Machine-learning estimates (not simulated directly).

[ML-r2SCAN meta-GGA] Sc2Sb/Si(100) interface, with interfacial Bi: areal energy density of the interface = 0.34 J m⁻²
[ML-r2SCAN with HSE06 band edges] o-Zr3N4, H interstitial (remark: further charges may be stable): donor level (1+/0) above Ev = 1.96 eV
[ML-r2SCAN+rVV10] (20-1)-oriented Ba6PN2F3 surface (No. 12), from the bulk band edges: E_vac − E_VBM = 2.27 eV
[ML-RPBE] (112)-oriented TmCuMg3 surface (No. 107): RPBE ΔE_ads(*H) = -0.54 eV
[ML-r2SCAN meta-GGA] Y2MnV4Fe5Rh (P-6m2), (10-10) surface: work function Φ = 3.54 eV
[ML-r2SCAN meta-GGA] amorphous Ga54Mg36La10 oxynitride with 22% N (remark: a learned potential made the glass): form. energy = -2.17 eV/atom
[ML-r2SCAN+rVV10 with HSE06 band edges] hexagonal Ti2AlC(0001)/orthorhombic Sr2PdO3(001) interface (remark: this method failed a lab check): barrier height ΦBn = 0.63 eV
[an ML model of a dielectric-dependent hybrid + SOC] β-Al1.5In0.25Ga0.25O3/β-Al1.25In0.5Ga0.25O3 heterostructure on a (−201) β-Al0.5Ga1.5O3 substrate (remark: this method failed a lab check): valence band offset ΔEv (positive if lower in the second layer) = -0.32 eV
[ML-optB88-vdW] AlLuTeS2 (No. 36): predicted band-gap energy = 1.88 eV
[ML-r2SCAN meta-GGA] Al2ZrO5 (No. 55): bulk modulus = 208 GPa
[ML-r2SCAN meta-GGA] Pt on InAlAs2(001): areal energy density of the interface = -1.08 J m⁻²
[ML-r2SCAN+rVV10] (01-11)-oriented GeSb2 surface (No. 164): work function Φ = 4.44 eV
[ML-r2SCAN meta-GGA] (20-23)-oriented Ru4B surface (No. 187): surface formation energy = 2.84 J m⁻²
[ML-HSE06 hybrid DFT] HfMgZr10Zn12 (No. 71): predicted band-gap energy = 0.00 eV
[ML-r2SCAN+rVV10] BaBe2S3 (Cmcm): average linear thermal expansion coefficient at 300 K = 13.6 ppm/K
[ML-r2SCAN with hybrid band edges] amorphous Ho0.9Ta0.1O1.6 on GaN (remark: a learned potential made the glass; this method failed a lab check; 4f levels left out): conduction band offset ΔEc (positive if lower in the semiconductor) = 1.49 eV
[ML-HSE06 hybrid DFT] Sr3AlN3 (Cmce), interstitial Sr (remark: further charges may be stable): donor level (1+/0) above Ev = 2.45 eV
[ML-r2SCAN meta-GGA] Dy2YGe2 (No. 21) (remark: 4f levels left out): predicted band-gap energy = 0.00 eV
[ML-r2SCAN+rVV10 with HSE06 band edges] cubic Fe(110)/rock-salt KI(100) interface (remark: this method failed a lab check): barrier height ΦBn = 1.43 eV
[ML-r2SCAN meta-GGA] Ca9Y7InPd18 (R3m): predicted band-gap energy = 0.00 eV
[ML-r2SCAN meta-GGA] Lu3LiO6 (P-1), at 300 K: isotopically pure lattice thermal conductivity = 6.2 W/mK
[ML-r2SCAN meta-GGA] (103)-oriented SrLa5V2N6 surface (No. 123): work function Φ = 2.41 eV
[ML-r2SCAN+rVV10] a-La–Hf–O–N (22 at.% La, 18.7 at.% Hf, 36.7 at.% O and 22.5 at.% N) (remark: a learned potential made the glass): density ρ = 7.66 g/cm³
[ML-r2SCAN meta-GGA] Cs14CoH8F10 (No. 12): shear modulus G = 7.9 GPa